These calculated values have been blurred a little, so none is exact.

Density functional theory with approximate HSE06+SOC puts the impurity segregation energy from the bulk for P substituting for Si in plane 5 (site 1, 4 Si neighbors) at the a-Ti0.50Si0.50/Si interface, sample 3 at about 0.14 eV.
Note on the Se_Si defect coordinated to 1 Ge and 3 Si at site 1 in plane 5 of Si0.5Ge0.5/a-Ti0.33(Si,Ge)0.67 junction sample 4: change in electron barrier height (ΔΦB,n) with approximate r2SCAN (VASP, relaxed) is about -0.4 eV.
Property: Eb (neutral pair from neutral constituents, energy released on pairing); system: the vacancy-sulfur pair (VSi–SO) in α-quartz silicon dioxide; approximate DFT-HSE06 value: about 6.9 eV.
At the approximate DFT-HSE06 level, the valence band offset of AlAs with respect to GaAs for the AlAs/GaAs(001) interface is about -0.64 eV.
Applied to P on S's site next to a vacancy of Mo in 2H-MoS2 (P63/mmc) (remark: P_S–v_Mo(0) can rearrange into a lower defect; P_S–v_Mo can rearrange into a lower defect), approximate DFT-HSE06 gives the Eb (neutral pair from neutral constituents, energy released on pairing) as 1.7 eV.
Q: What is the approximate r2SCAN+rVV10 work of interfacial separation for R-3m Al4C3(0001) on P63/mmc GaSe(0001)? A: about 0.1 J/m2.
Approximate DFT-r2SCAN trap level Et − Ev (4+/3+) for the silicon-silicon pair (SiY–SiY) in cubic yttrium(III) oxide (remark: the host may rearrange around Si_Y–Si_Y(+4)): about -0.27 eV.
For the change in electron barrier height (ΔΦB,n) of Sb for Si in plane 4 (site 1, with 4 Si as neighbours) at a contact of amorphous Pt0.50Si0.50 on Si, sample 3, approximate HSE06+SOC yields about -1.1 eV.
We report the approximate PBE0 trap level Et − Ev (4+/2+) for Cl on O's site next to N on O's site in β-Ga2O3 (C2/m) (remark: Cl_O–N_O(+4) may not be converged) as about 1.2 eV.
For the hydrogen-hydrogen pair (H_i–H_i) in h-boron nitride (P63/mmc), approximate PBE0 gives the trap level Et − Ev (0/2-) as 5.7 eV.
For Se substituting for Ge or Si at the Ge/Si(001) heterointerface (1.69×10¹⁴ cm⁻²), the segregation energy relative to bulk germanium at the approximate DFT-r2SCAN level of theory is about -0.2 eV.
